Predictions of a model fitted to DFT for real and hypothetical materials:

We ran ML-r2SCAN+rVV10 on hexagonal Re(0001) on zircon-type HfSiO₄(101) (remark: this method failed a lab check) and found that its work of separation is 1.49 J/m².